ML estimates for materials that may not exist (not simulated directly).

According to ML-r2SCAN+rVV10, Ga2Te4Bi (R-3m) has a compression modulus of 25.9 GPa. At the ML-r2SCAN level, the Mg-Ni-Rh compound Mg6NiRh2 (#10) shows a compression modulus of 75 GPa. At the ML-r2SCAN level, MgSc2SiN4 (Cmcm) shows a compression modulus of 188 GPa. According to ML-r2SCAN, praseodymium copper sulfide (PrCuS2) (#14) has a compression modulus of 78 GPa. At the ML-r2SCAN level, silver germanide (Ag8Ge) (#139) shows a compression modulus of 101 GPa. According to ML-r2SCAN, Mg3Ti4GaGe4MoAu3 (#2) has a compression modulus of 117 GPa. According to ML-r2SCAN+U+rVV10, C13H13N3O (#7) has a compression modulus of 13.0 GPa. According to ML-r2SCAN, barium cobaltite (#194) has a compression modulus of 104 GPa.